In place of calculations or measurements, all entries below give a machine-learned model's estimate of what the named method would yield. Some random noise has been added.

Based on ML-predicted HSE06 hybrid DFT, the incremental binding energy (separate cluster and interstitial minus the combined complex, all neutral) for the complex formed when the Cr_i defect joins the Be2V complex in silicon is estimated at 2.3 eV.
The table lists the ML-predicted HSE06 hybrid DFT capture energy (drop in energy on adding one neutral interstitial to the neutral cluster) for the dopant-decorated vacancy Bi4V in Ge after capturing an extra Li atom between lattice sites as 0.9 eV.
When an interstitial Sc atom in the interfacial region of NbSi2/SiGe(100) (remark: an idealized interface) is treated with ML-predicted r2SCAN meta-GGA, the segregation energy (negative when the best interface site is more stable than a site inside the semiconductor) is -2.6 eV.
We report the ML-predicted HSE06 hybrid DFT pairing energy (neutral defects, positive if bound) for the Ta_i-Te_P complex in zinc blende InP as -0.4 eV.
At the ML-predicted r2SCAN meta-GGA level, the interfacial work of separation (both surfaces relaxed, impurity retained by the one that binds it more strongly) for the interface between CuZn(110) and TaN(001) (rock salt type) containing 12.1 atoms/nm² of S (remark: not checked against measurements) is about 0.49 J/m².
Next is Rh(111) in contact with lithium niobate-type LiTaO3(10-10) across an interface containing 7.1e14 F atoms per square centimetre (remark: not checked against measurements), where ML-predicted r2SCAN meta-GGA puts the relaxed separation work (lower of the values for leaving the impurity on the film or on the substrate) at 1.3 J/m².
Method: ML-predicted r2SCAN meta-GGA; property: dopant segregation energy; structure: the Bi-on-Si substitution in the interfacial region of ScPt3/Si(100) (remark: an idealized interface); value: -1.03 eV.
Estimated interface segregation energy (lowest-energy interface site minus semiconductor bulk site) for interstitial O located at the Si(111)/CrGe (FeSi type) boundary (remark: an idealized interface) (ML-predicted r2SCAN meta-GGA): about -0.1 eV.
The ML-predicted r2SCAN meta-GGA data give the interfacial work of separation (both surfaces relaxed, impurity retained by the one that binds it more strongly) for Al-terminated 211 MAX-type Ti2AlN(0001) covered first with B at 1/4 monolayer coverage and then with Cd(0001) (remark: not checked against measurements) as 0.7 J/m².
